Machine-learning estimates, not calculations

When the Mn_Hf-P_Hf pair in polar orthorhombic HfO2 is calculated with ML-predicted HSE06, the binding energy associated with Mn_Hf(-3) + P_Hf(-3) → Mn_Hf–P_Hf(-6) is -0.59 eV.

We ran ML-estimated HSE06 on the Te_C-Li_i complex in 4H-SiC and found that its association energy for Te_C(0) + Li_i(-1) → Te_C–Li_i(-1) is 0.85 eV.

When one Ge atom in place of a host Al atom adjacent to Nb at a site normally held by Al in wurtzite AlN in P63mc is calculated with ML-HSE06, the binding energy (positive if they attract) (between neutral defects) is 1.06 eV.